Output of a DFT surrogate for known or invented materials (not calculations):

With ML-DFT-r2SCAN, we obtain for ScGaSi2 [Cmcm] a bare conduction-electron plasma energy Ep of 5.02 eV. With ML-DFT-r2SCAN, we obtain for Hf2VB6 [P6/mmm] a bare conduction-electron plasma energy Ep of 4.44 eV. Calculations on RhIr3Ag14Sr6 [R-3m] with ML-DFT-r2SCAN yield a bare conduction-electron plasma energy Ep of 2.80 eV. Calculations on Sc9Mn18B18Mo8 [R3m] with ML-DFT-r2SCAN yield a bare conduction-electron plasma energy Ep of 1.61 eV. With ML-DFT-r2SCAN, we obtain for SnAg2 [Pnma] a bare conduction-electron plasma energy Ep of 6.43 eV. With ML-DFT-r2SCAN, we obtain for Pt2MgP [Pnnn] a bare conduction-electron plasma energy Ep of 3.14 eV. With ML-DFT-r2SCAN, we obtain for Ti4Ni15P [P4/mmm] a bare conduction-electron plasma energy Ep of 1.98 eV. Calculations on ZrLaGe [P4/nmm] with ML-DFT-r2SCAN yield a bare conduction-electron plasma energy Ep of 2.86 eV.